Estimates, from a fitted model

# ML-estimated formation enthalpy [eV atom⁻¹]; ML-estimated volume per atom [Å^3]; ML-estimated Debye characteristic temperature [K]; ML-estimated room-temperature thermal conductivity [W/(m K)]
CeSe2O6: -1.9, 15.52, 264, 1.76
CuCrS4 (No. 13): -0.53, 16.90, 373, 2.70
P4Zr7: -1.3, 18.50, 357, 6.2
MnNi2Cd9: -0.03, 18.73, 212, 27.5
CaBi: -0.9, 32.3, 170, 24.8
Dy0.9Tb0.1Br3: -2.2, 33.6, 143, 0.72
BCs6P3: -0.50, 38.3, 120, 0.57
HNO3: -0.43, 10.73, 276, 2.07
lutetium monoxide: -3.1, 13.05, 349, 26.0
Rb3ScAlSF7: -3.4, 17.65, 324, 1.39
Pr0.6Nd0.4CoO2.985: -2.6, 11.02, 466, 3.44
K2CCl6: -1.3, 25.8, 181, 0.74
GeSrZn (P63mc): -0.53, 24.6, 297, 2.66
Y2ScCu3: -0.23, 19.77, 298, 26.5
PrBrSe: -2.2, 29.5, 194, 0.92
Sc2Ga: -0.60, 20.9, 360, 7.9
ZrFeB2Se6: -0.70, 20.6, 237, 2.44
P3Pd: -0.33, 16.98, 400, 9.7
Fe0.92Ni0.08Si2: -0.33, 12.56, 716, 11.7
GeC (P63mc): 0.12, 11.87, 738, 443
Ca5Ge2SeO12: -2.6, 13.49, 442, 1.78
Li3H3AlF9: -2.8, 9.81, 408, 1.87
SiGa: -0.01, 19.12, 387, 10.1
CuNbF7: -2.8, 13.99, 255, 1.67
NW2: -0.18, 11.91, 405, 28.5
Cs2PdI4: -1.1, 50.0, 91.4, 0.71
SrPtSe3: -1.0, 24.4, 189, 1.20
Ta5V: -0.01, 17.43, 253, 35.0
SrLa7Mg5Ta3O24: -3.5, 12.78, 456, 2.41
NiB2: -0.15, 7.75, 743, 49.6
Cs2.7Rb0.3ZnCl5: -2.1, 34.3, 141, 0.495
ScAg3S3: -0.8, 19.63, 209, 0.486